Neural-network predictions for possibly hypothetical materials (not calculations).

With ML-r²SCAN, we obtain for orthorhombic FeRuZn (Imma) an unscreened Drude plasma frequency ħω_p of 4.2 eV.
With ML-r²SCAN, we obtain for orthorhombic LaPt₂Rh₂Y₃ (Pmc2₁) an unscreened Drude plasma frequency ħω_p of 3.0 eV.
With ML-r²SCAN, we obtain for orthorhombic CMo₆Ta₅ (Immm) an unscreened Drude plasma frequency ħω_p of 6.0 eV.
Calculations on PdCd6Bi2 (P-62m) with ML-r²SCAN+rVV10 yield an unscreened Drude plasma frequency ħω_p of 4.8 eV.
Calculations on tetragonal Ag₅CaCr (P4/mmm) with ML-r²SCAN yield an unscreened Drude plasma frequency ħω_p of 4.9 eV.
Calculations on Sc4Rh2PtCu (I4/mcm) with ML-r²SCAN yield an unscreened Drude plasma frequency ħω_p of 4.8 eV.
With ML-r²SCAN, we obtain for CuGeIn (Imma) an unscreened Drude plasma frequency ħω_p of 6.8 eV.
Calculations on monoclinic Ga₂La₂Pt (C2/m) with ML-r²SCAN yield an unscreened Drude plasma frequency ħω_p of 2.6 eV.
Calculations on orthorhombic CuLaUZn₂ (Imm2) with ML-r²SCAN yield an unscreened Drude plasma frequency ħω_p of 2.4 eV.
With ML-r²SCAN, we obtain for tetragonal Ge₂Ir₄Pd (P4₂/mnm) an unscreened Drude plasma frequency ħω_p of 3.7 eV.
With ML-r²SCAN, we obtain for orthorhombic Au₃Bi₂Sn (Imm2) an unscreened Drude plasma frequency ħω_p of 6.3 eV.
With ML-r²SCAN, we obtain for monoclinic Au₄Mg₇Sc₃ (C2/m) an unscreened Drude plasma frequency ħω_p of 3.7 eV.
With ML-r²SCAN, we obtain for tetragonal MgPt₃ (I4/mmm) an unscreened Drude plasma frequency ħω_p of 4.0 eV.
With ML-r²SCAN, we obtain for In6SiSbIrO (P-3m1) an unscreened Drude plasma frequency ħω_p of 3.5 eV.
With ML-r²SCAN, we obtain for Ca2LiFe4Ge3 (P-4m2) an unscreened Drude plasma frequency ħω_p of 2.1 eV.
Calculations on Ti8Al3GaSiPt3 (I-4m2) with ML-r²SCAN yield an unscreened Drude plasma frequency ħω_p of 2.0 eV.